Approximate values: calculated results with some random noise added.

We report the approximate HSE06 with spin–orbit coupling n-SBH change for sample 11 of Si0.5Ge0.5 contacted by amorphous Ti0.50(Si,Ge)0.50 with the Si atom at site 1 of plane 1 (adjacent to 2 Ge and 2 Si) replaced by Ga as 0.6 eV.
We consider a Pt2Si/Ga2AsSb (001) Schottky contact (remark: this method failed a lab check: a barrier's change between two contacts on one III–V crystal; this method failed a lab check: a barrier's change between two nitrides or other such compounds on Si or Ge), for which the approximate r²SCAN with HSE06 band edges Schottky barrier Φ_n is about 0.1 eV.
For the C_N-Ca_Al complex in wurtzite AlN (No. 186) (remark: C_N–Ca_Al(+4) may not be converged), approximate HSE gives the metastable trap level E_t − E_v (+3/+4) as 1.01 eV.
Method: approximate HSE06 with spin–orbit coupling; property: barrier height for holes going from Al0.5625Ga0.4375N to Al0.4375Ga0.5625N; structure: an Al0.5625Ga0.4375N/Al0.4375Ga0.5625N heterostructure, (0001) orientation, at the in-plane lattice constant of GaN (remark: this method failed a lab check: barrier for holes); value: -0.06 eV.
